Compound	Symmetry	Method	Energy of cohesion [eV atom⁻¹]
C$_{7}$H$_{6}$Cl$_{2}$OS	P2$_{1}$2$_{1}$2$_{1}$, no. 19	ML-r2SCAN+rVV10	4.67
Zr$_{3}$ZnN$_{4}$	P$\bar{4}$3m, no. 215	ML-r2SCAN+rVV10	6.37
Zn$_{4}$Sb$_{2}$Te	P3m1, no. 156	ML-r2SCAN+rVV10	2.19
Pt$_{3}$AuLa$_{2}$P$_{4}$	P$\bar{4}$m2, no. 115	ML-r²SCAN	5.24